Learned estimates of DFT results.

| compound | symmetry | case | functional | remark | result |
|---|---|---|---|---|---|
| YCu5 contact on AlN (000-1) | - | - | ML-DFT-r2SCAN | - | interfacial energy 1.50 J m⁻² |
| RhNbFe | Ima2 | - | ML-DFT-r2SCAN | - | bulk modulus 200 GPa |
| melt-quenched amorphous Co70Hf20P10 | - | - | ML-DFT-r2SCAN | a learned potential made the glass; the modulus is about 15% above a fully relaxed glass's | modulus of elasticity in tension 152 GPa |
| junction between InxGa1−xAs (x = 0.8125) and InxGa1−xSb (x = 0.4375) on a (001) GaAs substrate | - | - | ML-HSE06+SOC | this method failed a lab check | Ec(In0.4375Ga0.5625Sb) - Ec(In0.8125Ga0.1875As) 0.48 eV |
| Sr3WSe5 | P-1 | - | ML-DFT-r2SCAN | - | predicted band gap Eg 0.24 eV |
| CrSn2N2 | Pbcm | (013) slab | ML-DFT-r2SCAN | - | work function φ 4.15 eV |
| Hf2Ga4Si2C7 | R-3m | - | ML-DFT-r2SCAN | - | shear modulus μ 139 GPa |
| Ca2CuO2Br | R-3m | H substituting for O | ML-r2SCAN with HSE06 band edges | further charges may be stable | charge-state transition level (+/0) referenced to the VBM 2.47 eV |